Machine-learning estimates, not calculations

ML-predicted r2SCAN+rVV10 predicts that Li(110)/LiNbO3(11−20) (remark: this method failed a lab check: a work of adhesion's change between two substrates) has a work of separation of 1.69 J/m².
ML-predicted r2SCAN+rVV10 predicts that a hexagonal Zr(0001)/cubic Li2Te(111) stack (remark: this method failed a lab check: work of separation) has a work of separation of 0.92 J/m².